Crystal, Theory, Remark, Average bond length [angstrom]
"a-W-B-Ni (36 at.% B and 8 at.% Ni, balance W)", ML-r²SCAN, a learned potential made the glass, 2.577
"non-crystalline Te-Si-As (26 at.% Si and 22 at.% As, balance Te)", ML-r2SCAN+rVV10, a learned potential made the glass, 2.534
"non-crystalline Se-S (34 at.% S, balance Se)", ML-r2SCAN+rVV10, a learned potential made the glass, 2.268
"non-crystalline SiCaSrBON (29.3 at.% Si, 8.8 at.% Ca, 4.7 at.% Sr, 3.7 at.% B, 4.8 at.% O and 48.6 at.% N)", ML-r2SCAN+rVV10, a learned potential made the glass, 2.049
"non-crystalline B0.759N0.241:H (13 at.% H, 2.378 g/cm3)", ML-r2SCAN+rVV10, a learned potential made the glass, 1.674
"non-crystalline SiGeMgSrON (22 at.% Si, 7.9 at.% Ge, 5.7 at.% Mg, 2.3 at.% Sr, 51 at.% O and 11.2 at.% N)", ML-r2SCAN+rVV10, a learned potential made the glass, 1.847
"non-crystalline W-B-Si (37 at.% B and 4 at.% Si, balance W)", ML-r²SCAN, a learned potential made the glass, 2.592
"non-crystalline zinc germanium barium magnesium oxide (Ge/(Zn+Ge+Ba+Mg) = 0.3, Ba/(Zn+Ge+Ba+Mg) = 0.19, Mg/(Zn+Ge+Ba+Mg) = 0.14)", ML-r2SCAN+rVV10, a learned potential made the glass, 2.170
amorphous Si51Zn23Bi19Ba7 oxide, ML-r2SCAN+rVV10, a learned potential made the glass, 1.986
amorphous Se83Ga10Zr7 oxide, ML-r2SCAN+rVV10, a learned potential made the glass, 1.883
amorphous Zn53Hf31Mg16 oxide, ML-r2SCAN+rVV10, a learned potential made the glass, 2.033
"non-crystalline SiTiON (36.6 at.% Si, 1.9 at.% Ti, 30.1 at.% O and 31.3 at.% N)", ML-r2SCAN+rVV10, a learned potential made the glass, 1.723
"non-crystalline Te-Si-Sb (39 at.% Si and 16 at.% Sb, balance Te)", ML-r2SCAN+rVV10, a learned potential made the glass, 2.572
"non-crystalline Se-Sb-Ge-S (26 at.% Sb, 12 at.% Ge and 7 at.% S, balance Se)", ML-r2SCAN+rVV10, a learned potential made the glass, 2.525
amorphous Al59Hf41 oxynitride with 12% N, ML-r2SCAN+rVV10, a learned potential made the glass, 1.961
"non-crystalline S-Ge-Se-Sb (21 at.% Ge, 16 at.% Se and 15 at.% Sb, balance S)", ML-r2SCAN+rVV10, a learned potential made the glass, 2.361